Ta18.8Y6.6Si5.9O68.7 glass by ML-r²SCAN+rVV10 (remark: a learned potential made the glass) => Young's modulus 88 GPa
Pb17.4Nb10.2Zr7.6Bi2.7O62.1 glass by ML-r²SCAN+rVV10 (remark: a learned potential made the glass) => Young's modulus 48.4 GPa
Si16.6B9.7Al7.3La6.9O40.5N19 glass by ML-r²SCAN+rVV10 (remark: a learned potential made the glass) => Young's modulus 97 GPa
Si-La-Ca-O glass (cation ratio Si:La:Ca = 79:12:9) by ML-r²SCAN+rVV10 (remark: a learned potential made the glass) => Young's modulus 66 GPa